* (11-20)-oriented Rh2NiMnO6 surface (R-3, No. 148): ML-r²SCAN+U filled surface states above valence top 0.29 eV
* (100)-oriented YGaO3 surface (Pnma, No. 62): ML-r2SCAN meta-GGA filled surface states above valence top 0.45 eV
* (100)-oriented LaMnF6 surface (Pnma, No. 62): ML-r²SCAN+U filled surface states above valence top 0.25 eV
* PbF4 (I41/amd), (101) surface: ML-r2SCAN meta-GGA filled surface states above valence top 0.27 eV
* LaSb3O9 (Cmcm), (001) surface: ML-r2SCAN meta-GGA filled surface states above valence top 0.40 eV
* (110)-oriented Mg3UN4 surface (Pmn21, No. 31): ML-r2SCAN meta-GGA filled surface states above valence top 0.16 eV
* CrAs2O6 (P-31m), (10-12) surface: ML-r²SCAN+U filled surface states above valence top 0.38 eV
* (100)-oriented barium orthothiophosphate surface (P-4n2, No. 118): ML-r2SCAN meta-GGA filled surface states above valence top 0.28 eV
* CsRbSe (P4/nmm), (001) surface: ML-r²SCAN+rVV10 filled surface states above valence top 0.15 eV
* (31-2)-oriented Nd4N2Se3 surface (C2/m, No. 12): ML-r2SCAN meta-GGA filled surface states above valence top 0.16 eV
* (103)-oriented yttrium oxytelluride surface (I4/mmm, No. 139): ML-r2SCAN meta-GGA filled surface states above valence top 0.6 eV
* (212)-oriented BaMgTi2Al2O9 surface (P-1, No. 2): ML-r2SCAN meta-GGA filled surface states above valence top 0.7 eV
* Tl3V4Zn2O13 (P21/m), (100) surface: ML-r²SCAN+U filled surface states above valence top 0.16 eV
* (01-12)-oriented LuGaO3 surface (R-3, No. 148): ML-r2SCAN meta-GGA filled surface states above valence top 0.32 eV
* Sr2MgN2 (I4/mmm), (111) surface: ML-r2SCAN meta-GGA filled surface states above valence top 0.14 eV
* (100)-oriented BaSr3Fe2Sb2O12 surface (P-1, No. 2): ML-r2SCAN meta-GGA filled surface states above valence top 0.42 eV
* (100)-oriented Br3H8F5N2NaO2Os surface (P-1, No. 2): ML-r²SCAN+rVV10 filled surface states above valence top 0.17 eV
* (001)-oriented BaSiS3 surface (P21/c, No. 14): ML-r²SCAN+rVV10 filled surface states above valence top 0.31 eV
* (101)-oriented MgCdTe2 surface (I-42d, No. 122): ML-r²SCAN+rVV10 filled surface states above valence top 0.6 eV
* (001)-oriented scandium niobate surface (I41/a, No. 88): ML-r2SCAN meta-GGA filled surface states above valence top 0.18 eV
* (121)-oriented In3B2CS9 surface (I41/a, No. 88): ML-r2SCAN meta-GGA filled surface states above valence top 0.33 eV
* (010)-oriented BaMn3Cr2O10 surface (Pnna, No. 52): ML-r2SCAN meta-GGA filled surface states above valence top 0.22 eV
* (211)-oriented gallium fluoride surface (P4/mbm, No. 127): ML-r2SCAN meta-GGA filled surface states above valence top 2.3 eV
* (001)-oriented KCu2(SO4)2(OH)2 surface (C2/m, No. 12): ML-r2SCAN meta-GGA filled surface states above valence top 0.14 eV
* (011)-oriented BaIn2O4 surface (Pnma, No. 62): ML-r2SCAN meta-GGA filled surface states above valence top 0.39 eV
* (12-30)-oriented GdIn2O4 surface (P63/m, No. 176): ML-r2SCAN meta-GGA filled surface states above valence top 0.23 eV
* (01-12)-oriented SbCO3 surface (R-3c, No. 167): ML-r²SCAN+U filled surface states above valence top 0.24 eV
* Na3Cu9SnGeWO12 (P-1), (1-10) surface: ML-r²SCAN+U filled surface states above valence top 0.31 eV
* Ba2CoO4 (Pnma), (001) surface: ML-r²SCAN+U filled surface states above valence top 0.25 eV
* (001)-oriented KY2AgS4 surface (Cmcm, No. 63): ML-r2SCAN meta-GGA filled surface states above valence top 0.38 eV
* (0001)-oriented Ga6RuO12 surface (R-3, No. 148): ML-r2SCAN meta-GGA filled surface states above valence top 0.11 eV
* (101)-oriented RhP3O9 surface (P-1, No. 2): ML-r2SCAN meta-GGA filled surface states above valence top 0.44 eV